Machine-learning estimates, not calculations

When B on the Hf sublattice with the Ni interstitial as its nearest neighbour in monoclinic HfO2 (P21/c) is calculated with surrogate HSE06, the fixed-charge binding energy (q = -1) is 1.65 eV.